Machine-learning estimates, not calculations

Within ML-predicted HSE, W on Hf's site next to interstitial Cu in monoclinic HfO2 (space group P21/c) (remark: shallow levels aren't counted) is found to have a charge-state transition level (+1/0) referenced to the VBM of 4.42 eV.
A nearest-neighbor V_C–K_i pair in diamond (C) was studied in ML-estimated HSE (remark: shallow levels aren't counted), where its charge-state transition level (0/-1) referenced to the VBM equals 2.46 eV.
Migration of the Lu_Al–V_Al pair in AlN (triply negative) was studied in ML-estimated r²SCAN, where its migration barrier equals 2.84 eV.
Ge on Al's site next to Sn on Al's site in α-Al2O3 (space group R-3c) was studied in ML-estimated HSE, where its pair binding energy for EF at midgap (isolated defects minus complex) equals -0.45 eV.
Re on Si's site next to Se on O's site in α-quartz SiO2 (space group P3221) was studied in ML-HSE (remark: shallow levels aren't counted), where its charge-state transition level (+1/0) referenced to the VBM equals 4.29 eV.
Migration of the As_Ga–V_Ga pair in GaN (triply negative) was studied in estimated HSE, where its migration barrier equals 2.59 eV.
Migration of the Au_Si–V_Si pair in 4H-SiC (space group P63mc, #186) (singly positive) was studied in surrogate r²SCAN, where its migration barrier equals 4.22 eV.
Within ML-predicted HSE, Ag on Si's site next to N on Si's site in diamond cubic Si (space group Fd-3m) is found to have a pair binding energy for Ag_Si^{0} + N_Si^{+1} ⇌ (Ag_Si–N_Si)^{+1} (isolated defects minus complex) of 1.61 eV.